ML-DFT (r2SCAN) gives LiBi3O6 (Pnma, No. 62) (temperature: 300) an isotopically pure average lattice thermal conductivity at 300 K (r2SCAN, BTE) of 1.34 W m-1 K-1.
ML-DFT (r2SCAN) gives the (Co_Ge + Ge_Co) defect complex in SrCo2Ge2 (I4/mmm, No. 139) (charge: 0) an energy cost of swapping two nearby atoms of 2.58 eV.
ML-hybrid DFT (HSE06) predicts that a W_P center in phosphorus pentoxide (C2/m, No. 12) (remark: further charges may be stable) has a charge-state transition level (+/0) referenced to the VBM of 3.65 eV.
ML-DFT (r2SCAN) gives In7Te10 (R32, No. 155) a high-frequency dielectric constant ε_∞ (r2SCAN) of 8.3.
ML-r2SCAN+rVV10 predicts that the interface between gallium(010) and Sc-terminated scandium diboride (0001) (remark: this method failed a lab check) has a W_sep of 2.84 J m⁻².
ML-hybrid DFT (HSE06) gives Ag2Ni2CrO6 (Cmce) an estimated bandgap of 1.25 eV.
ML-DFT (r2SCAN) predicts that Sc3YGa3Si2 (P-62m, No. 189) has a shear modulus G of 62 GPa.
ML-DFT (r2SCAN) gives NaSr3NbO6 (R-3c, No. 167) a shear modulus G of 58 GPa.
ML-DFT (PBEsol) predicts that AlMo (Cmme, No. 67) has a shear modulus G of 91 GPa.
ML-r2SCAN+rVV10 predicts that Ti(0001) on N-ended Ta2N(−12−11) (ε-Fe2N structure) (remark: this method failed a lab check) has a W_sep of 4.82 J m⁻².
ML-HSE06+SOC predicts that the AlAs0.5Sb0.5/In0.4375Al0.0625Ga0.5As heterojunction, pseudomorphic on InAs(001) (remark: this method failed a lab check) has a conduction band offset (In0.4375Al0.0625Ga0.5As relative to AlAs0.5Sb0.5) of -0.88 eV.
ML-DFT (r2SCAN) predicts that Sr3LaPt8 (C2, No. 5) has an ω_p of 3.35 eV.
an ML model of the study of adsorption in HSE06 (starting from r2SCAN's structures) predicts that the (0001) surface of NiV2In2N2 (P3m1) has an E_ads of CO (HSE06) of -0.24 eV.
ML-HSE06+SOC predicts that the In0.375Ga0.625As/gallium phosphide heterojunction, pseudomorphic on Al0.25Ga0.75Sb(110) (remark: this method failed a lab check) has a conduction band offset (GaP relative to In0.375Ga0.625As) of 0.28 eV.
ML-r2SCAN+rVV10 with HSE06 band edges predicts that copper(110)/barium triselenide (100) (remark: this method failed a lab check) has a Schottky barrier Φ_n of 0.92 eV.
ML-DFT (r2SCAN) gives cadmium telluride (001) with a NbCr2 overlayer an energy per unit interface area of 0.95 J m⁻².
ML-r2SCAN with HSE06 band edges predicts that a Br_S center in strontium trisulfide (P-42_1m, No. 113) (in the growth that favours it most) (remark: further charges may be stable) has a defect formation energy at mid-gap of 1.27 eV.
ML-hybrid DFT (HSE06) predicts that BaCaTeAs2 (Cmc2_1, No. 36) has an electronic dielectric constant of 9.2.
an ML model of the study of a defect (r2SCAN, against HSE06's band edges) gives a H_i center in SrBe3Ag8Sn3Se14 (I-4, No. 82) (remark: further charges may be stable) a defect formation energy at mid-gap under the most favorable growth conditions of 1.29 eV.
ML-DFT (r2SCAN) gives Ba3InN3 (P6_3/m, No. 176) an electronic dielectric constant of 7.19.
ML-DFT (r2SCAN) gives a MgPt5As(001) slab (P4/mmm, No. 123) a ΔE_OOH* (r2SCAN) of 3.88 eV.
ML-DFT (r2SCAN) predicts that Y2RhRu (Fm-3m, No. 225) has an E_f of -0.61 eV per atom.
ML-r2SCANh gives lead scandium antimonate (Pa-3, No. 205) an estimated bandgap of 4.07 eV.
ML-r2SCAN+rVV10 predicts that amorphous Co57Sr43 oxide (remark: a learned potential made the glass) has a Young's modulus of elasticity of 61 GPa.